Formula  Symmetry  Functional  Solar absorptance of an opaque sample [%]
ZrRh4  Fm-3m  ML-DFT-r2SCAN  29.4
La2MgCo4As3  P3m1  ML-DFT-r2SCAN  50.2
PtTi7  Fm-3m  ML-DFT-r2SCAN  38.7
Er3ScSn2C  Immm  ML-DFT-r2SCAN  53.2